amorphous Ge85Y15 oxide by ML-DFT (r2SCAN) (remark: a learned potential made the glass) -> predicted bandgap with tail states 3.65 eV
a-Sc₂₃Se₆₃Te₁₄ by ML-r2SCAN+D3 (remark: a learned potential made the glass) -> predicted Eg excluding tail states 1.49 eV
amorphous Ge86Mg14 oxynitride with 14% N by ML-DFT (r2SCAN) (remark: a learned potential made the glass) -> predicted bandgap with tail states 2.89 eV
a-Sb₂₀Te₆₉Se₁₁ by ML-hybrid DFT (HSE06) (remark: a learned potential made the glass) -> predicted Eg excluding tail states 1.14 eV
a-As₄₄Si₁₆Se₂₂S₁₈ by ML-r2SCAN+D3 (remark: a learned potential made the glass) -> predicted Eg excluding tail states 1.81 eV
amorphous S18U14Te68 by ML-r2SCAN+D3 (remark: a learned potential made the glass) -> predicted Eg excluding tail states 0.96 eV
amorphous 61.1SiO₂-29.9Al₂O₃-9Ta₂O₅ (mol%) by ML-DFT (r2SCAN) (remark: a learned potential made the glass) -> predicted bandgap with tail states 3.95 eV
a-S₂₄Si₁₆Se₆₀ by ML-r2SCAN+D3 (remark: a learned potential made the glass) -> predicted Eg excluding tail states 2.04 eV